Surrogate-model predictions

[surrogate HSE06 hybrid DFT] α-Al2O3 (space group R-3c), B on Al's site next to interstitial H: binding energy Eb (energy cost of separating the pair) for B_Al[-2] + H_i[-1] ⇌ (B_Al–H_i)[-3] = 0.85 eV
[surrogate r2SCAN meta-GGA] HfO2 (hafnium oxide) (space group P2_1/c, monoclinic), diffusion of the Se_O-Vac_O complex, monoclinic, q = +2: migration barrier = 2.62 eV
[estimated HSE06 hybrid DFT] 3C-SiC (space group F-43m), Al on Si's site next to Mg on Si's site: binding energy Eb (energy cost of separating the pair) for EF at the VBM = 0.13 eV
[surrogate HSE06 hybrid DFT] low quartz (silica), Ca on the Si site adjacent to Zr on the Si site: binding energy Eb (energy cost of separating the pair) for Ca_Si[+2] + Zr_Si[0] ⇌ (Ca_Si–Zr_Si)[+2] = 0.64 eV